Estimates for ideal, clean interfaces

formula & method & remark & work of separation [J/m²] \\
\hline
film of tetragonal W$_{2}$B(101) on trigonal Ta$_{2}$N(11$\bar{2}$$\bar{1}$) & ML-predicted r²SCAN+rVV10 & - & 4.87 \\
film of hexagonal NbAu$_{2}$(11$\bar{2}$0) on monoclinic ZrMo$_{2}$O$_{8}$(001) & ML-predicted r²SCAN+rVV10 & this method failed a lab check: work of separation & 1.56 \\
film of tetragonal Ba$_{2}$ZrS$_{4}$(001) on cubic SrO(100) & ML-predicted r²SCAN+rVV10 & - & 0.57 \\
interface between Be(0001) and ZrSiO$_{4}$(101) & ML-predicted r²SCAN+rVV10 & this method failed a lab check: a work of adhesion's change between two substrates & 1.19 \\
film of tetragonal VNi$_{3}$(112) on trigonal V$_{6}$C$_{5}$(0001) & ML-predicted r²SCAN+rVV10 & - & 5.64 \\
film of hexagonal Zr$_{5}$Ge$_{3}$(10$\bar{1}$0) on cubic CuAu$_{3}$(110) & ML-predicted r²SCAN+rVV10 & - & 3.68 \\
film of orthorhombic CrB$_{4}$(100) on orthorhombic Ir$_{3}$Si$_{4}$(100) & ML-predicted r²SCAN+rVV10 & - & 4.06 \\
film of cubic LaMg$_{2}$(110) on cubic V(110) & ML-predicted r²SCAN+rVV10 & - & 2.63 \\
film of cubic Cu$_{3}$Au(111) on cubic ZrN(100) & ML-predicted r²SCAN+rVV10 & - & 2.17 \\
C2/m NbAs2(20-1) on R3m Ga3PO7(11-20) & ML-predicted r²SCAN+rVV10 & this method failed a lab check: work of separation & 1.57 \\
Pnnm CuSe2(010) on Pnma Ba3GeO(010) & ML-predicted r²SCAN+rVV10 & this method failed a lab check: work of separation & 1.12 \\
film of hexagonal PbI$_{2}$(0001) [4H polytype] on orthorhombic Rb$_{2}$Se$_{3}$(110) & ML-predicted r²SCAN+rVV10 & - & 0.2 \\
film of cubic YSe(100) on tetragonal HfSiO$_{4}$(110) & ML-predicted r²SCAN+rVV10 & this method failed a lab check: work of separation & 0.76 \\
film of tetragonal Mn$_{2}$Au(103) on tetragonal CuGaSe$_{2}$(110) & ML-predicted r²SCAN+rVV10 & this method failed a lab check: work of separation & 1.51 \\
film of hexagonal WC(10$\bar{1}$0) on orthorhombic Pd$_{7}$Se$_{4}$(010) & ML-predicted r²SCAN+rVV10 & - & 2.61 \\
film of orthorhombic ZrGe$_{2}$(010) on tetragonal TiGa$_{3}$(101) & ML-predicted r²SCAN+rVV10 & - & 2.7 \\